Rough figures, taken from calculations and perturbed at random

approximate r2SCAN gives Sn hopping between interstitial positions in rutile TiO2 (4+ charge state) a migration barrier (along [1 0 0]) of 1.18 eV.
approximate r2SCAN predicts that Ni hopping between interstitial positions in θ-Al2O3 (2+ charge state, unpaired electrons: 2) has a migration barrier (along [0 1 0]) of 0.27 eV.
approximate HSE06 predicts that Ta hopping between interstitial positions in α-quartz GeO2 (5+ charge state) (remark: r2SCAN's barrier changed by +0.38 eV from the smaller supercell to the larger, so it may not be converged in the cell's size) has a migration barrier (in all three dimensions) of 1.96 eV.
approximate HSE06 gives Na migration by the vacancy mechanism in MgO (space group Fm-3m) (rock-salt, on Mg's site, paired with a vacancy of Mg, charge -3) (remark: The guest and the vacancy have formal charges of one sign, so they may repel, and be kept together only by the definition) a migration barrier (in all three dimensions) of 2.1 eV.